ML-r2SCAN with HSE06's shift predicts that amorphous La51Fe42Hf7 oxide (remark: a learned potential made the glass; this method failed a lab check) has an index of refraction (n) for 633 nm light of 2.069.
ML-r2SCAN with HSE06's shift predicts that a-Ge-Si-Al-O (cation ratio Ge:Si:Al = 48:43:9) (remark: a learned potential made the glass; this method failed a lab check) has an index of refraction (n) for 633 nm light of 1.552.
ML-r2SCAN with HSE06's shift gives amorphous B45Mg35Si20 oxynitride with 38% N (remark: a learned potential made the glass; this method failed a lab check) an index of refraction (n) for 633 nm light of 1.712.
ML-r2SCAN with HSE06's shift predicts that amorphous Nb81La19 oxide (remark: a learned potential made the glass; this method failed a lab check) has an index of refraction (n) for 633 nm light of 2.122.
ML-r2SCAN with HSE06's shift predicts that a-Sn-Si-Hf-In-O (cation ratio Sn:Si:Hf:In = 59:21:16:4) (remark: a learned potential made the glass; this method failed a lab check) has an index of refraction (n) for 633 nm light of 1.938.
ML-r2SCAN with HSE06's shift gives a-Nb-W-Ti-O (cation ratio Nb:W:Ti = 41:32:27) (remark: a learned potential made the glass; this method failed a lab check) an index of refraction (n) for 633 nm light of 2.086.
ML-r2SCAN with HSE06's shift predicts that amorphous Co82Zn14Ta4 oxide (remark: a learned potential made the glass; this method failed a lab check) has an index of refraction (n) for 633 nm light of 2.069.
ML-r2SCAN with HSE06's shift predicts that a-Ta-Si-Y-Ti-O (cation ratio Ta:Si:Y:Ti = 36:30:29:5) (remark: a learned potential made the glass; this method failed a lab check) has an index of refraction (n) for 633 nm light of 1.901.
ML-r2SCAN with HSE06's shift gives a-Si38.9Ca2.9O13.4N44.8 (remark: a learned potential made the glass; this method failed a lab check) an index of refraction (n) for 633 nm light of 1.926.
ML-r2SCAN with HSE06's shift gives a-Si-Mg-Zn-O (cation ratio Si:Mg:Zn = 66:30:4) (remark: a learned potential made the glass; this method failed a lab check) an index of refraction (n) for 633 nm light of 1.546.
ML-r2SCAN with HSE06's shift predicts that a-Si-Zn-B-O (cation ratio Si:Zn:B = 58:21:21) (remark: a learned potential made the glass; this method failed a lab check) has an index of refraction (n) for 633 nm light of 1.526.
ML-r2SCAN with HSE06's shift predicts that a-Hf26Mg17.3O31.2N25.5 (remark: a learned potential made the glass; this method failed a lab check) has an index of refraction (n) for 633 nm light of 2.261.
ML-r2SCAN with HSE06's shift gives a-Ge-Zn-Ta-O (cation ratio Ge:Zn:Ta = 46:30:24) (remark: a learned potential made the glass; this method failed a lab check) an index of refraction (n) for 633 nm light of 1.887.
ML-r2SCAN with HSE06's shift predicts that amorphous Si65Ba23B12 oxynitride with 47% N (remark: a learned potential made the glass; this method failed a lab check) has an index of refraction (n) for 633 nm light of 1.768.
ML-r2SCAN with HSE06's shift predicts that amorphous Hf45La33Si22 oxide (remark: a learned potential made the glass; this method failed a lab check) has an index of refraction (n) for 633 nm light of 1.950.
ML-r2SCAN with HSE06's shift gives a-Te-Si-La-O (cation ratio Te:Si:La = 69:22:9) (remark: a learned potential made the glass; this method failed a lab check) an index of refraction (n) for 633 nm light of 2.021.